Wherever a method is named below, the value is a machine-learned estimate of what it would give, not a calculation or measurement. Some random noise has been added.

For a layer of La(111) on a substrate of CrB-type TaB(111) with an amount of N equivalent to 1.43 ML sandwiched between them (remark: this method has passed no lab check, and failed one on pairs that react), the work of adhesion (energy per area to part the interface into relaxed surfaces, leaving the impurity where the energy is lower) expected from estimated r2SCAN+rVV10 is about 2.5 J/m2.
In estimated r2SCAN+rVV10, the relaxed interfacial work of separation associated with a film of Pd(111) on α-cristobalite-type SiO2(101) with 9.8e14 atoms/cm² of O at the interface (remark: this method failed a lab check: a work of adhesion's change between two substrates) is 0.4 J/m².
With exchange and correlation described by estimated r2SCAN, the relaxed separation work for B-ended ZrB2(0001) (aluminium diboride structure) covered first with a sheet density of 1.2e15 Ti atoms per cm² and then with Cu(111) (remark: not checked against measurements) is about 3.9 J/m2.
Evaluating the work of separation (relaxed separated slabs minus the joined interface, per unit area, with the impurity on its preferred side) for the interface between Ag(111) and N-ended Ta2N(11-21) (ε-Fe2N structure) containing 7.8 atoms/nm² of B (remark: this method has passed no lab check, and failed one on pairs that react) with estimated r2SCAN+rVV10 gives about 1.3 J/m².
Note that the estimated r2SCAN work of separation (relaxed separated slabs minus the joined interface, per unit area, with the impurity on its preferred side) for the interface between Sn(100) and NbC(001) (rock salt structure) containing 7.3 atoms of Al per square nanometre (remark: not checked against measurements) is 1.03 J/m2.
Result for a layer of Sn(100) on a substrate of MoN(0001) (δ-MoN structure) with O at an areal density of 3.5 nm^-2 sandwiched between them (remark: not checked against measurements), estimated r2SCAN level, interfacial work of separation (both surfaces relaxed, impurity retained by the one that binds it more strongly): 1.12 J/m².
